Machine-learning estimates, not calculations

Pm3̄m HfRu (111) grown on Im3̄m W (110) by ML-predicted r²SCAN+rVV10 => separation work 5 J m-2
film of La (111) on B₂O₃ (011̄1) (trigonal boria type) by ML-predicted r²SCAN+rVV10 (remark: this method failed a lab check: a work of adhesion's change between two substrates) => ideal work of separation (W_sep) 0.8 J m-2
P6/mmm ScB₂ (101̄1) grown on P6₃/mmc Zr₂InN (101̄0) by ML-predicted r²SCAN+rVV10 => separation work 1.7 J m-2
Ccce AuSn₄ (010) grown on Fm3̄m CaTe (100) by ML-predicted r²SCAN+rVV10 (remark: this method failed a lab check: work of separation) => separation work 0.6 J m-2